Estimates, from a fitted model

Columns: ML-estimated lattice thermal conductivity [W/(m K)]; ML-estimated characteristic Debye temperature [K]; ML-estimated heat conductivity [W/(cm K)]; ML-estimated melting point [K]; ML-estimated bulk modulus [gigapascals]
Ta₀.₈₁Fe₀.₂Co₀.₈Sb, 2.4, 309, 0.0236, 1575, 155
ZnNiBi [F4̄3m, #216], 3.3, 224, 0.419, 980, 92
CdSb₂O [Im3̄, #204], 1.5, 180, 0.0181, 894, 53
Cr₁.₈Rh₀.₂B, 18, 715, 0.179, 1997, 261
CeAl8Ni4, 5.5, 482, 0.226, 1580, 120
Zr₀.₉Ti₀.₁CoBi, 6.5, 316, 0.075, 1622, 125
Sc₅Tl₃Te₁₀Sn, 0.80, 184, 0.0074, 1357, 37.5
La₂FeTe, 2.3, 185, 0.0162, 1436, 46.9